Estimates from a network trained on simulations for known or invented materials:

an ML model of a dielectric-dependent hybrid+SOC run on β-In0.5Al1.5O3/β-Ga0.5Al1.5O3 interface, coherently strained to (001)-oriented β-Al0.75In0.5Ga0.75O3 (remark: this method failed a lab check) finished: hole barrier from the first layer into the second = -0.01 eV
an ML model of a dielectric-dependent hybrid+SOC run on La0.5Bi0.5Sc0.5In0.5O3/LaAl0.5Sc0.5O3 on Ba0.5Ca0.5TiO3(001) (remark: this method failed a lab check) finished: hole barrier from the first layer into the second = 0.95 eV